A fitted model's guesses for known or invented materials

Calculations on P63/mmc WSe2(0001) on R-3m RbLaO2(10-14) with ML-r2SCAN+rVV10 with HSE06 band edges yield a valence offset (film less substrate) of 0.03 eV.
With ML-r2SCAN+rVV10 with HSE06 band edges, we obtain for Fm-3m LiCl(100) on P41212 SiO2(100) a valence offset (film less substrate) of 1.05 eV.
With ML-r2SCAN+rVV10 with HSE06 band edges, we obtain for the P6_3/mmc AgAlO2 (10-10)/Fd-3m Ge (100) interface, coincidence cell 3 a valence offset (film less substrate) of -2.31 eV.
Calculations on the P2_1/c Bi2O3 (010)/P-4m2 AlInAs2 (112) [zincblende (110)] interface with ML-r2SCAN+rVV10 with HSE06 band edges yield a valence offset (film less substrate) of -1.48 eV.
With ML-r2SCAN+rVV10 with HSE06 band edges, we obtain for the F-43m InP (110)/Cccm SrGa2Te4 (010) interface a valence offset (film less substrate) of -0.20 eV.
With ML-r2SCAN+rVV10 with HSE06 band edges, we obtain for F-43m YNiSb(100) on Pnma SrSnO3(010) a valence offset (film less substrate) of 3.64 eV.
With ML-r2SCAN+rVV10 with HSE06 band edges, we obtain for P-3m1 HfS2(0001) on P4/nmm NdOCl(001) (remark: 4f levels left out) a valence offset (film less substrate) of 1.08 eV.
With ML-r2SCAN+rVV10 with HSE06 band edges, we obtain for the R-3m Sr3V2O8 (0001)/Fm-3m Cs2PtCl6 (100) interface, coincidence cell 2 a valence offset (film less substrate) of 0.72 eV.
With ML-r2SCAN+rVV10 with HSE06 band edges, we obtain for Ibam SiSe2(100) on Fm-3m HfO2(111) a valence offset (film less substrate) of 1.32 eV.
Calculations on Fd-3m Lu2Ti2O7(110) on Pna21 MgSiN2(010) with ML-r2SCAN+rVV10 with HSE06 band edges yield a valence offset (film less substrate) of -1.44 eV.
With ML-r2SCAN+rVV10 with HSE06 band edges, we obtain for the P-3m1 MgCl2 (0001)/Cmc2_1 BaZnF4 (010) interface a valence offset (film less substrate) of 0.14 eV.
Calculations on the Fd-3m ZnGa2O4 (110)/P-4m2 AlGaAs2 (001) [zincblende (100)] interface with ML-r2SCAN+rVV10 with HSE06 band edges yield a valence offset (film less substrate) of -3.22 eV.
With ML-r2SCAN+rVV10 with HSE06 band edges, we obtain for the P6_3/mmc InGaO3 (0001)/F-43m ZnS (100) interface, coincidence cell 2 a valence offset (film less substrate) of -1.84 eV.
With ML-r2SCAN+rVV10 with HSE06 band edges, we obtain for the I-43m Ca4Al6O13 (100)/I4_1/a ZrGeO4 (001) interface a valence offset (film less substrate) of 0.99 eV.
With ML-r2SCAN+rVV10 with HSE06 band edges, we obtain for P42/mmc PtS(101) on Ibam SiS2(010) a valence offset (film less substrate) of 1.83 eV.
Calculations on the P6_3/mmc Li3P (0001)/I-43d Bi4Si3O12 (100) interface with ML-r2SCAN+rVV10 with HSE06 band edges yield a valence offset (film less substrate) of 2.77 eV.
With ML-r2SCAN+rVV10 with HSE06 band edges, we obtain for the C2/m Al2O3 (100)/R-3 Y6WO12 (11-20) interface a valence offset (film less substrate) of -1.44 eV.
Calculations on the P2_1/c Ba3P14 (011)/Cmce Bi2TeO6 (010) interface with ML-r2SCAN+rVV10 with HSE06 band edges yield a valence offset (film less substrate) of 1.52 eV.
With ML-r2SCAN+rVV10 with HSE06 band edges, we obtain for the R-3 ZnPtF6 (01-12)/I-42d CuInSe2 (101) interface, coincidence cell 2 a valence offset (film less substrate) of -3.02 eV.
Calculations on the Pnma SrIn2O4 (001)/Cmc2_1 Sr2Nb2O7 (010) interface with ML-r2SCAN+rVV10 with HSE06 band edges yield a valence offset (film less substrate) of 0.94 eV.
Calculations on R-3m CaCN2(01-12) on Fm-3m PbSe(100) with ML-r2SCAN+rVV10 with HSE06 band edges yield a valence offset (film less substrate) of -1.47 eV.
Calculations on the Fm-3m CaSe (100)/Pbca PdS2 (001) interface with ML-r2SCAN+rVV10 with HSE06 band edges yield a valence offset (film less substrate) of -0.01 eV.
Calculations on Pnma CaSnO3(001) on Pnnm FeP2(101) with ML-r2SCAN+rVV10 with HSE06 band edges yield a valence offset (film less substrate) of -2.90 eV.
Calculations on the Pnma LaLuO3 (100)/Ibam Ba2ZnBi2 (010) interface with ML-r2SCAN+rVV10 with HSE06 band edges yield a valence offset (film less substrate) of -3.87 eV.
Calculations on the Pbcm CaNb2O4 (010)/Fd-3m Si (100) interface with ML-r2SCAN+rVV10 with HSE06 band edges yield a valence offset (film less substrate) of 0.22 eV.
Calculations on the R3c BaB2O4 (11-20)/Ia-3 Mg3P2 (110) interface with ML-r2SCAN+rVV10 with HSE06 band edges yield a valence offset (film less substrate) of -3.41 eV.
Calculations on the I-42d AgInTe2 (001)/Pm-3m ScF3 (100) interface with ML-r2SCAN+rVV10 with HSE06 band edges yield a valence offset (film less substrate) of 5.83 eV.
Calculations on the P6_3/mmc K3P (0001)/Fm-3m Cs2TeCl6 (100) interface with ML-r2SCAN+rVV10 with HSE06 band edges yield a valence offset (film less substrate) of 2.49 eV.
Calculations on the Fm-3m Na2O (110)/Fd-3m Si (110) interface with ML-r2SCAN+rVV10 with HSE06 band edges yield a valence offset (film less substrate) of -3.31 eV.
With ML-r2SCAN+rVV10 with HSE06 band edges, we obtain for the P-4m2 InGaAs2 (100) [zincblende (110)]/R-3m RbLaO2 (10-14) interface a valence offset (film less substrate) of 1.61 eV.
With ML-r2SCAN+rVV10 with HSE06 band edges, we obtain for the P4/nmm CaHBr (001)/Fm-3m HfO2 (110) interface a valence offset (film less substrate) of -1.19 eV.
Calculations on the Ia-3 Y2O3 (110)/F-43m AlAs (100) interface with ML-r2SCAN+rVV10 with HSE06 band edges yield a valence offset (film less substrate) of -3.22 eV.